Estimated by a model fitted to DFT

Compound  Theory  Remark  Work of separation [J m⁻²]
cubic GaAs(100) on top of cubic BaSnO₃(100)  estimated r2SCAN+rVV10  -  1.49
hexagonal AlB₂(0001) on top of hexagonal BeO(0001)B  estimated r2SCAN+rVV10  this method failed a lab check: work of separation  1.32
Tl(0001) on top of NaCl(110)  estimated r2SCAN+rVV10  this method failed a lab check: a work of adhesion's change between two substrates  0.35
Sr(001) on top of PtCoO₂(011̄2)  estimated r2SCAN+rVV10  this method has passed no lab check, and failed one on pairs that react  2.22
Pbcn CaNb2O6(100) on Fdd2 Au2O3(010)  estimated r2SCAN+rVV10  -  1.33
P-43m Cu3TaS4(110) on P-43m Cu3NbSe4(110)  estimated r2SCAN+rVV10  -  1.38
hexagonal Dy(0001) on top of tetragonal Zr₃Te(101)  estimated r2SCAN+rVV10  -  2.22
Pm-3m MgAu(110) on P4/mmm CuAu(101)  estimated r2SCAN+rVV10  -  2.29
P-6m2 ZrTe(11-20) on Cmc21 K2Se3(110)  estimated r2SCAN+rVV10  this method failed a lab check: work of separation  1.49
TiN(001) on YB6(111) (calcium hexaboride structure)  estimated r2SCAN+rVV10  this method has passed no lab check, and failed one on pairs that react  1.28
orthorhombic CuTe(001) on top of rhombohedral RbSmS₂(101̄4)  estimated r2SCAN+rVV10  this method failed a lab check: work of separation  0.29
rhombohedral Pt₂Te₃(0001) on top of hexagonal Hf₅Si₃(0001)  estimated r2SCAN+rVV10  -  2.09
Pm-3m CoAl(110) on Fd-3m Ge(111)  estimated r2SCAN+rVV10  this method failed a lab check: work of separation  2.41
B2 YAg(100) on top of chalcopyrite AgGaTe₂(110)  estimated r2SCAN+rVV10  this method failed a lab check: work of separation  2.3
Im-3m K(100) on C2/c Cu6Sn5(001)  estimated r2SCAN+rVV10  -  1.18
P-31c Ti6O(0001) on Fm-3m Cu(100)  estimated r2SCAN+rVV10  -  4.31
orthorhombic Sc₂Te₃(001) on top of mullite-type Bi₂Al₄O₉(100)  estimated r2SCAN+rVV10  -  0.6
tetragonal ZrS(001) on top of α-W(110)  estimated r2SCAN+rVV10  -  2.14
cubic HoTe(100) on top of orthorhombic CaTi₂O₄(010)  estimated r2SCAN+rVV10  -  1.5
Im-3m Nb(110) on Pm-3m NbO(100)  estimated r2SCAN+rVV10  -  4.01
R-3 MnTiO3(01-12) on P4/nmm WO3(001)  estimated r2SCAN+rVV10  -  0.88
tetragonal CdSnAs₂(100) on top of cubic GaP(100)  estimated r2SCAN+rVV10  -  1.36
L12 VIr₃(100) on top of cubic LuRh₂(100)  estimated r2SCAN+rVV10  -  5.28
hcp Lu(0001) on top of hexagonal WS₂(0001)  estimated r2SCAN+rVV10  this method failed a lab check: work of separation  1.69